Surrogate-model predictions

* I-42m Cu2HgGeS4(001) on Fm-3m CaO(100): surrogate r2SCAN+rVV10 work of separation 0.74 J/m²
* Ti₅Si₃ (0001)/LuS (100): surrogate r2SCAN+rVV10 work of separation 2.02 J/m²
* BaPdS₂ (010)/BeSe (110): surrogate r2SCAN+rVV10 work of separation 0.35 J/m²
* ScSb (100)/Co₂AlSi₂ (01-11): surrogate r2SCAN+rVV10 work of separation 1.64 J/m²
* SrN₂O₆ (110)/Sr₂PdO₃ (001): surrogate r2SCAN+rVV10 work of separation 0.46 J/m²
* ScPt₃ (111)/VIr₃ (111): surrogate r2SCAN+rVV10 work of separation 5.18 J/m²
* ZrGe (001)/Mo₃Si (110): surrogate r2SCAN+rVV10 work of separation 3.85 J/m²
* YMg (111)/Mg (10-10): surrogate r2SCAN+rVV10 work of separation 1.72 J/m²